Surrogate-model predictions

{"compound": "W(110) on top of Mg-ended MgB2(0001)", "method": "ML-estimated r2SCAN+rVV10", "remark": "this method has passed no lab check, and failed one on pairs that react", "interfacial work of separation [J/m^2]": 3.2}